Approximate values from a learned model for materials that may not exist (not first-principles results).

compound; space group; theory; remark; amorphous limit of the lattice thermal conductivity [W/mK]
NaPt3O4; Pm-3n; ML-DFT-r2SCAN; probably metallic, and in good metals electrons carry most of the heat; 1.08
Ga4Hf3Ge2; R-3m; ML-DFT-r2SCAN; probably metallic, and in good metals electrons carry most of the heat; 0.745
Au8Ag4Sc; I4/mmm; ML-DFT-r2SCAN; probably metallic, and in good metals electrons carry most of the heat; 0.471
La2BaO4; Cmcm; ML-DFT-r2SCAN; -; 0.757
Ru3W; C2/m; ML-DFT-r2SCAN; probably metallic, and in good metals electrons carry most of the heat; 1.28
CoV12Si3; Pmmm; ML-DFT-r2SCAN; probably metallic, and in good metals electrons carry most of the heat; 1.61
CuPd5Y6; Immm; ML-DFT-r2SCAN; probably metallic, and in good metals electrons carry most of the heat; 0.623
SrRu2IrGa4; R-3m; ML-DFT-r2SCAN; probably metallic, and in good metals electrons carry most of the heat; 0.785